Learned estimates of DFT results for known or invented materials (not simulated directly):

At the ML-r2SCAN+rVV10 level, melt-quenched amorphous Nb8C92 (3.450 g/cm3) (remark: a learned potential made the glass) shows an elastic modulus of 700 GPa. At the ML-HSE level, SnMg3Sr2Ba4Ge2S15 in Cmc21 shows a predicted bandgap of 2.67 eV.